Neural-network predictions for materials that may not exist (not simulated directly).

* SnTiO₃ (P2₁/m, no. 11), point defect Nb_Ti: ML-DD-RSH-CAM (remark: further charges may be stable) (+/0) donor level above the valence band 2.45 eV
* Cd₃Te₂S (P31m, no. 157): ML-r²SCAN predicted bandgap energy 0.79 eV
* Cu₂ScErYS₆ (P4̄2m, no. 111): ML-HSE (remark: 4f levels left out) predicted bandgap energy 0.00 eV
* MoScO₄ (Cmmm, no. 65), (010) surface, from the bulk band edges: ML-r2SCAN+U ionization energy 6.31 eV
* P-3m1 ThCu2P2(0001) on F-43m CdS(111)A: ML-r2SCAN+rVV10 with HSE06 band edges hole barrier from ThCu₂P₂ into CdS 1.23 eV
* YGa2 on H-terminated diamond(001): ML-r²SCAN interfacial energy per unit area (γ_int) 1.41 J/m2
* Rh₂O₃(010) (Pbcn) on Li₂O(111) (Fm3̄m): ML-r2SCAN+rVV10 (remark: this method failed a lab check) ideal work of separation (W_sep) 1.32 J/m2
* VAg₅O₄F₂ (P2₁/c, no. 14): ML-HSE predicted bandgap energy 2.19 eV
* Ni(001) on Ga-ended Ti2GaC(0001) (211 MAX structure): ML-r2SCAN+rVV10 (remark: this method failed a lab check) separation work 4.29 J/m2
* ScTiB2 (Cmcm): ML-r²SCAN predicted bandgap energy 0.00 eV
* AgMg(110) coating on GaPO₄(011̄2) (berlinite structure): ML-r2SCAN+rVV10 with HSE06 band edges electron Schottky barrier 1.98 eV
* Ag₆Be₉Sb₈ (F4̄3m, no. 216), (100) surface: ML-r²SCAN specific surface energy 0.55 J/m2
* LaSiZnIn2 (Pmm2): ML-r²SCAN plasma energy ħω_p 4.23 eV
* Sn₁₁Ta₆Ce₁₅C₅ (P3̄1m, no. 162): ML-r²SCAN predicted bandgap energy 0.00 eV
* PbSnZn₆Ti₈Sr₇O₃₁ (P3, no. 143): ML-r²SCAN K0 133 GPa
* Ag₄Cu₂C₃S₉ (P2₁, no. 4), (101̄) surface: ML-r2SCAN+rVV10 ionization energy 5.31 eV
* Zn(0001) contact to 1L WSSe (S side down): ML-r2SCAN+rVV10 Wad (unrelaxed) 0.45 J/m2
* RuSm₃O₇ (Amm2, no. 38): ML-r2SCANh formation enthalpy -2.97 eV atom⁻¹
* largely disordered Hf₃Ru gate electrode on a-HfO₂: ML-r²SCAN (remark: a learned potential made the glass; this method failed a lab check) effective work function 3.56 eV
* MgBa₂O₃ (P3̄m1, no. 164), (101̄2) surface: ML-r²SCAN specific surface energy 0.33 J/m2
* AgK₂As (Cmcm, no. 63): ML-r2SCAN+rVV10 predicted bandgap energy 1.42 eV
* AgGaTa₂I₆Cl₆ (P1̄, no. 2): ML-r2SCAN+rVV10 predicted bandgap energy 1.34 eV
* SrBe2As2 (P-3m1), (0001) surface: ML-r2SCAN+rVV10 specific surface energy 0.68 J/m2
* Zr₆AlN₄ (P6₃/mmc, no. 194): ML-r²SCAN shear modulus G 111 GPa
* amorphous Co38Fe29Ta14Ni19: ML-r²SCAN (remark: a learned potential made the glass) gravimetric density 10.27 g/cc
* Ba₃As₂S₇ (C2/c, no. 15): ML-HSE predicted bandgap energy 2.98 eV
* SnAgSc₂ (P2/m, no. 10): ML-r²SCAN formation enthalpy -0.46 eV atom⁻¹
* In₀.₃₇₅Ga₀.₆₂₅As₀.₈₁₂₅Sb₀.₁₈₇₅/In₀.₆₂₅Ga₀.₃₇₅As heterostructure on Zn₀.₃₁₂₅Cd₀.₆₈₇₅Se(001): ML-HSE06+SOC (remark: this method failed a lab check) hole barrier from In₀.₃₇₅Ga₀.₆₂₅As₀.₈₁₂₅Sb₀.₁₈₇₅ into In₀.₆₂₅Ga₀.₃₇₅As 0.21 eV
* AuSCl (P2₁/c, no. 14): ML-HSE06+D3 predicted bandgap energy 2.06 eV
* amorphous Ta0.9La0.1O2.4 on monolayer WSe2: ML-r2SCAN with hybrid band edges (remark: a learned potential made the glass; this method failed a lab check) electron tunneling barrier 0.45 eV
* Sn₃TiO₈ (Immm, no. 71), point defect Ta_Ti: ML-HSE (remark: further charges may be stable) (+/0) donor level above the valence band 3.06 eV
* amorphous Ge₁₆Zn₁₆As₆₈: ML-r2SCAN+rVV10 (remark: a learned potential made the glass) Young's modulus E 44.4 GPa